Surrogate-model predictions

{"compound": "cubic SrMg(100)/cubic Ge(110) interface", "method": "ML-predicted r2SCAN+rVV10", "remark": "this method failed a lab check: work of separation", "work per unit area to separate the interface into two free surfaces [J m⁻²]": 1.98}
{"compound": "tetragonal Ta4N5(100)/hexagonal Ta2AlC(0001) interface", "method": "ML-predicted r2SCAN+rVV10", "work per unit area to separate the interface into two free surfaces [J m⁻²]": 3.88}
{"compound": "Cmcm Nb2B3(010) on F-43m InP(110)", "method": "ML-predicted r2SCAN+rVV10", "remark": "this method failed a lab check: work of separation", "work per unit area to separate the interface into two free surfaces [J m⁻²]": 2.57}
{"compound": "trigonal Ta2N(11-2-1)/cubic SrO(100) interface", "method": "ML-predicted r2SCAN+rVV10", "remark": "this method failed a lab check: work of separation", "work per unit area to separate the interface into two free surfaces [J m⁻²]": 0.97}
{"compound": "hexagonal Ta3AlC2(0001)/cubic NiSi2(111) interface", "method": "ML-predicted r2SCAN+rVV10", "work per unit area to separate the interface into two free surfaces [J m⁻²]": 3.81}
{"compound": "Fm-3m ThO2(110) on Pbam Bi2Al4O9(010)", "method": "ML-predicted r2SCAN+rVV10", "work per unit area to separate the interface into two free surfaces [J m⁻²]": 0.9}
{"compound": "orthorhombic ZrSi2(010)/orthorhombic ScAlN2(010) [wurtzite (10-10)] interface", "method": "ML-predicted r2SCAN+rVV10", "remark": "this method failed a lab check: work of separation", "work per unit area to separate the interface into two free surfaces [J m⁻²]": 2.29}
{"compound": "Pmn21 Ag3PS4(010) on P41212 TeO2(100)", "method": "ML-predicted r2SCAN+rVV10", "work per unit area to separate the interface into two free surfaces [J m⁻²]": 0.21}
{"compound": "hexagonal NbAu2(10-10)/cubic HoMg(100) interface", "method": "ML-predicted r2SCAN+rVV10", "work per unit area to separate the interface into two free surfaces [J m⁻²]": 3.75}
{"compound": "cubic V3Si(100)/rhombohedral KLaTe2(10-14) interface", "method": "ML-predicted r2SCAN+rVV10", "remark": "this method failed a lab check: work of separation", "work per unit area to separate the interface into two free surfaces [J m⁻²]": 1.63}
{"compound": "Cu(001) coating on cubic perovskite-type KMgF3(110)", "method": "ML-predicted r2SCAN+rVV10", "remark": "this method failed a lab check: a work of adhesion's change between two substrates", "reversible work per unit area to separate the interface into two free surfaces [J m⁻²]": 0.53}
{"compound": "cubic BaNbO3(100)/trigonal Co2AlSi2(01-11) interface", "method": "ML-predicted r2SCAN+rVV10", "work per unit area to separate the interface into two free surfaces [J m⁻²]": 1.65}